Task: estimate the ML model of a dielectric-dependent hybrid + spin-orbit coupling result for the interface of LaAlO$_{3}$ with LaGaO$_{3}$, pseudomorphic on YAlO$_{3}$(001) (remark: this method failed a lab check).
Answer: E$_{c}$(LaGaO$_{3}$) - E$_{c}$(LaAlO$_{3}$) -0.01 eV

Q: What does an ML model of a dielectric-dependent hybrid + spin-orbit coupling give for the interface of β-Al$_{x}$In$_{1-x}$GaO$_{3}$ (x = 0.5) with β-AlGaO$_{3}$, pseudomorphic on β-Al$_{0.25}$In$_{0.5}$Ga$_{1.25}$O$_{3}$(−201) (remark: this method failed a lab check)?
A: The E$_{c}$(β-AlGaO$_{3}$) - E$_{c}$(β-Al$_{0.5}$In$_{0.5}$GaO$_{3}$) is 0.50 eV.

Q: What does an ML model of a dielectric-dependent hybrid + spin-orbit coupling give for the interface of β-Al$_{x}$In$_{1-x}$GaO$_{3}$ (x = 0.5) with β-(Al$_{x}$Ga$_{1-x}$)$_{2}$O$_{3}$ (x = 0.625), pseudomorphic on β-Al$_{0.5}$In$_{0.5}$GaO$_{3}$(001) (remark: this method failed a lab check)?
A: The E$_{c}$(β-Al$_{1.25}$Ga$_{0.75}$O$_{3}$) - E$_{c}$(β-Al$_{0.5}$In$_{0.5}$GaO$_{3}$) is 0.93 eV.

Q: What does an ML model of a dielectric-dependent hybrid + spin-orbit coupling give for the interface of PbGeO$_{3}$ with AgNbO$_{3}$, pseudomorphic on Ba$_{0.5}$Ca$_{0.5}$Zr$_{0.75}$Ti$_{0.25}$O$_{3}$(001) (remark: this method failed a lab check)?
A: The E$_{c}$(AgNbO$_{3}$) - E$_{c}$(PbGeO$_{3}$) is 1.21 eV.

Q: What does an ML model of a dielectric-dependent hybrid + spin-orbit coupling give for CaSn0.5Ti0.5O3/Ba0.5Sr0.5Zr0.25Hf0.75O3 on NdScO3(001) (remark: this method failed a lab check)?
A: The E$_{c}$(Ba$_{0.5}$Sr$_{0.5}$Zr$_{0.25}$Hf$_{0.75}$O$_{3}$) - E$_{c}$(CaSn$_{0.5}$Ti$_{0.5}$O$_{3}$) is 0.82 eV.

Q: What does an ML model of a dielectric-dependent hybrid + spin-orbit coupling give for the interface of SrGeO$_{3}$ with LaScO$_{3}$, pseudomorphic on KTaO$_{3}$(001) (remark: this method failed a lab check)?
A: The E$_{c}$(LaScO$_{3}$) - E$_{c}$(SrGeO$_{3}$) is 3.95 eV.

Task: estimate the ML model of a dielectric-dependent hybrid + spin-orbit coupling result for the interface of CaZr$_{x}$Ge$_{1-x}$O$_{3}$ (x = 0.5) with LaGa$_{x}$In$_{1-x}$O$_{3}$ (x = 0.5), pseudomorphic on NdGaO$_{3}$(001) (remark: this method failed a lab check).
Answer: E$_{c}$(LaGa$_{0.5}$In$_{0.5}$O$_{3}$) - E$_{c}$(CaZr$_{0.5}$Ge$_{0.5}$O$_{3}$) -0.69 eV

Q: What does an ML model of a dielectric-dependent hybrid + spin-orbit coupling give for the interface of Y$_{x}$Bi$_{1-x}$ScO$_{3}$ (x = 0.5) with KNbO$_{3}$, pseudomorphic on NaTaO$_{3}$(001) (remark: this method failed a lab check)?
A: The E$_{c}$(KNbO$_{3}$) - E$_{c}$(Y$_{0.5}$Bi$_{0.5}$ScO$_{3}$) is -2.26 eV.

Task: estimate the ML model of a dielectric-dependent hybrid + spin-orbit coupling result for the interface of β-(Al$_{x}$Ga$_{1-x}$)$_{2}$O$_{3}$ (x = 0.625) with β-Ga$_{2}$O$_{3}$, pseudomorphic on β-AlIn$_{0.25}$Ga$_{0.75}$O$_{3}$(010) (remark: this method failed a lab check).
Answer: E$_{c}$(β-Ga$_{2}$O$_{3}$) - E$_{c}$(β-Al$_{1.25}$Ga$_{0.75}$O$_{3}$) -1.32 eV

Task: estimate the ML model of a dielectric-dependent hybrid + spin-orbit coupling result for the interface of β-(Al$_{x}$Lu$_{1-x}$)$_{2}$O$_{3}$ (x = 0.375) with β-(Al$_{x}$Ga$_{1-x}$)$_{2}$O$_{3}$ (x = 0.25), pseudomorphic on β-Ga$_{2}$O$_{3}$(010) (remark: this method failed a lab check).
Answer: E$_{c}$(β-Al$_{0.5}$Ga$_{1.5}$O$_{3}$) - E$_{c}$(β-Al$_{0.75}$Lu$_{1.25}$O$_{3}$) -1.45 eV

Q: What does an ML model of a dielectric-dependent hybrid + spin-orbit coupling give for the interface of PbSnO$_{3}$ with Ba$_{x}$Pb$_{1-x}$HfO$_{3}$ (x = 0.5), pseudomorphic on La$_{0.5}$Bi$_{0.5}$In$_{0.5}$Y$_{0.5}$O$_{3}$(001) (remark: this method failed a lab check)?
A: The E$_{c}$(Ba$_{0.5}$Pb$_{0.5}$HfO$_{3}$) - E$_{c}$(PbSnO$_{3}$) is 1.36 eV.

Task: estimate the ML model of a dielectric-dependent hybrid + spin-orbit coupling result for the interface of SrHfO$_{3}$ with NaSbO$_{3}$, pseudomorphic on LaGaO$_{3}$(001) (remark: this method failed a lab check).
Answer: E$_{c}$(NaSbO$_{3}$) - E$_{c}$(SrHfO$_{3}$) -3.45 eV